# Machine-learning estimates for known or invented materials

ML-r2SCAN meta-GGA gives a-Si25.9La11.6O48.7N13.7 (remark: a learned potential made the glass) a ΔE_f of -2.73 eV atom⁻¹.
ML-r2SCAN meta-GGA gives a-Si26.3Ta5.6Sc3.2O51.9N13 (remark: a learned potential made the glass) a ΔE_f of -2.53 eV atom⁻¹.
ML-r²SCAN+D3 gives a-As-Se-Te-Si (30 at.% Se, 30 at.% Te and 8 at.% Si, balance As) (remark: a learned potential made the glass) a ΔE_f of -0.01 eV atom⁻¹.
ML-r²SCAN+D3 predicts that a-Te-Ge-As (13 at.% Ge and 13 at.% As, balance Te) (remark: a learned potential made the glass) has a ΔE_f of 0.10 eV atom⁻¹.
ML-r²SCAN+D3 gives a-S-Ge-Sb (24 at.% Ge and 15 at.% Sb, balance S) (remark: a learned potential made the glass) a ΔE_f of -0.24 eV atom⁻¹.
ML-r²SCAN+D3 gives a-Te-Se-Ge-Sb (24 at.% Se, 7 at.% Ge and 6 at.% Sb, balance Te) (remark: a learned potential made the glass) a ΔE_f of 0.03 eV atom⁻¹.
ML-r2SCAN meta-GGA gives a-Si-La-Sr-O (cation ratio Si:La:Sr = 63:22:15) (remark: a learned potential made the glass) a ΔE_f of -3.19 eV atom⁻¹.
ML-r2SCAN meta-GGA predicts that a-Ge22.7Y15.1O50.4N11.8 (remark: a learned potential made the glass) has a ΔE_f of -2.42 eV atom⁻¹.
ML-r²SCAN+D3 gives a-Se-Sb-S-Ge (22 at.% Sb, 13 at.% S and 5 at.% Ge, balance Se) (remark: a learned potential made the glass) a ΔE_f of -0.09 eV atom⁻¹.
ML-r²SCAN+D3 gives amorphous As36Te28Si36 (remark: a learned potential made the glass) a ΔE_f of 0.03 eV atom⁻¹.
ML-r2SCAN meta-GGA predicts that a-Mg-Si-Al-Ti-O (cation ratio Mg:Si:Al:Ti = 51:29:16:4) (remark: a learned potential made the glass) has a ΔE_f of -2.97 eV atom⁻¹.
ML-r2SCAN meta-GGA predicts that amorphous Si59Al34Ta7 oxide (remark: a learned potential made the glass) has a ΔE_f of -2.96 eV atom⁻¹.
ML-r2SCAN meta-GGA gives a-Ti-Mg-Y-Si-O (cation ratio Ti:Mg:Y:Si = 47:31:15:7) (remark: a learned potential made the glass) a ΔE_f of -3.08 eV atom⁻¹.
ML-r²SCAN+D3 predicts that a-Te-Ga-Se (45 at.% Ga and 7 at.% Se, balance Te) (remark: a learned potential made the glass) has a ΔE_f of -0.34 eV atom⁻¹.
ML-r²SCAN+D3 predicts that a-Ge-Te-Sb (27 at.% Te and 22 at.% Sb, balance Ge) (remark: a learned potential made the glass) has a ΔE_f of 0.04 eV atom⁻¹.
ML-r²SCAN+D3 gives a-Te-Ge-S (25 at.% Ge and 23 at.% S, balance Te) (remark: a learned potential made the glass) a ΔE_f of -0.05 eV atom⁻¹.
ML-r²SCAN+D3 predicts that amorphous Ge33Si10Sb7Se32S18 (remark: a learned potential made the glass) has a ΔE_f of -0.19 eV atom⁻¹.
ML-r2SCAN meta-GGA predicts that amorphous Si64Sr25Al11 oxide (remark: a learned potential made the glass) has a ΔE_f of -3.07 eV atom⁻¹.
ML-r2SCAN meta-GGA gives a-Si25Al11.6Ti1.9O41.8N19.7 (remark: a learned potential made the glass) a ΔE_f of -2.30 eV atom⁻¹.
ML-r²SCAN+D3 predicts that a-S-As-Te (13 at.% As and 7 at.% Te, balance S) (remark: a learned potential made the glass) has a ΔE_f of 0.05 eV atom⁻¹.
ML-r2SCAN meta-GGA predicts that amorphous Si87Al8La5 oxide (remark: a learned potential made the glass) has a ΔE_f of -2.97 eV atom⁻¹.
ML-r2SCAN meta-GGA gives a-Si26.2Ti8Mg3.8O41.5N20.5 (remark: a learned potential made the glass) a ΔE_f of -2.26 eV atom⁻¹.
ML-r²SCAN+D3 predicts that a-Se-Si-Ga-Ge (16 at.% Si, 11 at.% Ga and 8 at.% Ge, balance Se) (remark: a learned potential made the glass) has a ΔE_f of -0.38 eV atom⁻¹.
ML-r²SCAN+D3 gives a-Ge-Te-Si (41 at.% Te and 11 at.% Si, balance Ge) (remark: a learned potential made the glass) a ΔE_f of 0.07 eV atom⁻¹.